Values estimated by a neural network for real and hypothetical materials (not simulated directly)

* RhPt5 (C2/m): ML-r2SCAN plasma energy ħω_p 6.94 eV
* Zr2GeTe (P63/mmc): ML-r2SCAN plasma energy ħω_p 2.51 eV
* Ni4 Sc1 Si1 (No. 65): ML-r2SCAN plasma energy ħω_p 4.56 eV
* Co6 Ga2 In4 Sc1 (No. 191): ML-r2SCAN plasma energy ħω_p 2.33 eV
* Al1 La2 Y1 (No. 71): ML-r2SCAN plasma energy ħω_p 3.50 eV
* Ba1 Co1 Ge1 (No. 67): ML-r2SCAN plasma energy ħω_p 1.91 eV
* Pu1 S1 Te2 (No. 63): ML-r2SCAN+rVV10, from the Fermi surface direction-averaged plasma frequency 4.77 eV
* Ca6 Hf10 La4 Ru5 (No. 127): ML-r2SCAN plasma energy ħω_p 1.91 eV
* Be1 Co2 Ir7 Sn7 Zr7 (No. 11): ML-r2SCAN plasma energy ħω_p 2.14 eV
* CaSi3Ag5Pd14 (Immm): ML-r2SCAN plasma energy ħω_p 3.91 eV
* Al2 As1 Sc9 Se3 (No. 146): ML-r2SCAN plasma energy ħω_p 1.50 eV
* Sr4Pt3Ti (Pmm2): ML-r2SCAN plasma energy ħω_p 2.40 eV